A neutral O vacancy in MgGaCrO4 [P4122] (O-rich) was studied in ML-r²SCAN+U, where its defect formation energy equals 5.51 eV.
A neutral O vacancy in Sr9Mn2Ca4O14 [C2/m] (O-rich) was studied in ML-r²SCAN, where its defect formation energy equals 6.33 eV.